| crystal | symmetry | theory | formation energy per atom [eV per atom] |
|---|---|---|---|
| InN2 | P21/c | ML-r2SCAN+rVV10 | 0.16 |
| Zr4W3 | P6/mmm | ML-r²SCAN | 0.08 |
| tetragonal RbMg5Ca3B21F6 | P4/mmm | ML-r2SCAN+rVV10 | -1.27 |
| triclinic Ti15MnO24 | P1 | ML-r2SCAN+U | -3.14 |
| orthorhombic DyMg2Mn3FeCo | Cmcm | ML-GGA-PBEsol | 0.08 |
| tetragonal Mg2AuYS4 | I-42m | ML-HSE06 | -1.43 |
| orthorhombic YAsO | Imm2 | ML-r²SCAN | -2.52 |
| monoclinic Al31Bi16Mo2As23 | C2 | ML-r2SCAN+rVV10 | -0.24 |
| orthorhombic Rb8TlSiPb8Br25 | Imm2 | ML-r2SCAN+rVV10 | -1.35 |
| orthorhombic BaMg30NiO32 | Pmmn | ML-r2SCAN+U | -2.95 |
| tetragonal MgCaZnF6 | P42nm | ML-r²SCAN | -3.52 |
| cubic Li2TaGa | F-43m | ML-r²SCAN | 0.02 |
| ScAg5Zn6 | Immm | ML-r²SCAN | -0.09 |
| cubic Ge7Te | Fm-3m | ML-r²SCAN | 0.13 |
| Co8Re3H9O25 | C2/c | ML-r2SCAN+U | -1.37 |
| Y2HfInSe2 | Amm2 | ML-r2SCAN+rVV10 | -1.34 |
| rhombohedral cadmium selenogallate (CdGa2Se4) | R3 | ML-HSE06 | -0.74 |
| tetragonal SrAu2InAl | P4/nmm | ML-r²SCAN | -0.67 |
| tetragonal Hf7Co10N15 | P42/mbc | ML-r²SCAN | -0.88 |
| rhombohedral ScTi4S8 | R-3m | ML-vdW-DF3-opt2 | -1.61 |
| Cu2Mg2O3 | P3m1 | ML-r²SCAN | -1.85 |
| hexagonal Hf2VGe6 | P-62m | ML-r²SCAN | -0.29 |
| trigonal Ba2GaTaO6 | P-3m1 | ML-r²SCAN | -3.00 |
| La2CuBi4 | P-4m2 | ML-r2SCAN+rVV10 | -0.76 |